Machine-learning estimates, not calculations

When a discandium carbide (0001) [P$\bar{3}$m1]/CaMg$_2$As$_2$ (0001) [P$\bar{3}$m1] stack is calculated with ML-r2SCAN+rVV10 (remark: this method failed a lab check: work of separation), the work of separation (WoS) is 1.4 J m-2. When a tantalum nitride (10$\bar{1}$0) [P$\bar{6}$2m]/titanium(III) oxide (0001) [R$\bar{3}$c] stack is calculated with ML-r2SCAN+rVV10, the work of separation (WoS) is 3.5 J m-2. When P-6m2 WC(10-10) on Fdd2 Sr3P4(110) is calculated with ML-r2SCAN+rVV10 (remark: this method failed a lab check: work of separation), the work of separation (WoS) is 1.9 J m-2. We ran ML-r2SCAN+rVV10 on a carbon (100) [Fd$\bar{3}$m]/lutetium oxide (100) [Ia$\bar{3}$] stack and found that its work of separation (WoS) is 1.6 J m-2. When a nickel subsulfide (10$\bar{1}$1) [R32]/FeAl$_3$Si$_2$ (001) [Pbcn] stack is calculated with ML-r2SCAN+rVV10, the work of separation (WoS) is 2.1 J m-2. We ran ML-r2SCAN+rVV10 on Fm-3m Au(111) on P-3m1 ZrTe2(0001) and found that its work of separation (WoS) is 0.8 J m-2. When a platinum (110) [Fm$\bar{3}$m]/Al$_5$C$_3$N (0001) [P6$_3$/mmc] stack is calculated with ML-r2SCAN+rVV10 (remark: this method failed a lab check: work of separation), the work of separation (WoS) is 2.9 J m-2. We ran ML-r2SCAN+rVV10 on P63/mmc Ho(0001) on Pm-3m NbO(100) and found that its work of separation (WoS) is 3.1 J m-2.